Estimates for ideal, clean interfaces

With ML-estimated r2SCAN+rVV10, we obtain for Pt2Si(112) [I4/mmm] on a Pt(100) [Fm-3m] substrate a work of separation per unit area of 3.8 J m⁻².
Calculations on V2B3(010) [Cmcm] on a Cr3C2(001) [Pnma] substrate with ML-estimated r2SCAN+rVV10 yield a work of separation per unit area of 4.9 J m⁻².
With ML-estimated r2SCAN+rVV10, we obtain for TaON(100) [P2_1/c] on a GaF3(01-12) [R-3c] substrate a work of separation per unit area of 1.7 J m⁻².
Calculations on ScGe(010) [Cmcm] on a La2BiO2(103) [I4/mmm] substrate with ML-estimated r2SCAN+rVV10 yield a work of separation per unit area of 1.3 J m⁻².
Calculations on TmMg(100) [Pm-3m] on a ThN(100) [Fm-3m] substrate with ML-estimated r2SCAN+rVV10 yield a work of separation per unit area of 2.6 J m⁻².
With ML-estimated r2SCAN+rVV10, we obtain for CrN(100) [Fm-3m] on a TaBO4(100) [I4_1/amd] substrate a work of separation per unit area of 1.7 J m⁻².
Calculations on BaS(100) [Fm-3m] on a ZnSnSb2(100) [I-42d] substrate with ML-estimated r2SCAN+rVV10 yield a work of separation per unit area of 0.3 J m⁻².
With ML-estimated r2SCAN+rVV10, we obtain for HfMo2(110) [Fd-3m] on a Ba2ZnSb2(011) [Ibam] substrate (remark: this method failed a lab check: work of separation) a work of separation per unit area of 2.1 J m⁻².
With ML-estimated r2SCAN+rVV10, we obtain for P63/m Ti3Se4(10-10) on P-3m1 Li2CeP2(0001) (remark: this method failed a lab check: work of separation) a work of separation per unit area of 1 J m⁻².
With ML-estimated r2SCAN+rVV10, we obtain for Ta2Si(211) [I4/mcm] on a WSi2(001) [I4/mmm] substrate a work of separation per unit area of 3.9 J m⁻².
Calculations on LaH2(110) [Fm-3m] on a Zr3AlN(001) [Cmcm] substrate with ML-estimated r2SCAN+rVV10 yield a work of separation per unit area of 1.4 J m⁻².
With ML-estimated r2SCAN+rVV10, we obtain for Re(0001) [P6_3/mmc] on a Sc2Te3(001) [Fddd] substrate (remark: this method failed a lab check: work of separation) a work of separation per unit area of 1.5 J m⁻².